Estimated by a model fitted to DFT

- InGaZnO4 (P2/m), first-neighbour pair formed by a single Sc atom replacing Ga and the Ga vacancy, an ordered alloy: ML-predicted HSE06 charge-conserving binding energy for Sc_Ga(0) + v_Ga(-3) → Sc_Ga–v_Ga(-3) 0.18 eV
- wurtzite GaN, As on N's site next to Cl on N's site: ML-estimated HSE06 binding energy (positive if they attract) (As_N(0) + Cl_N(0) → As_N–Cl_N(0)) 0.15 eV
- α-quartz SiO2, Li_Si substitution paired with Zn in place of one Si atom: surrogate HSE06 complex binding energy with E_F at the valence band's top 2.27 eV
- wurtzite AlN, P substituting for Al directly beside C on the Al sublattice: ML-estimated HSE06 pair binding energy for a Fermi level at the conduction band's bottom 1.01 eV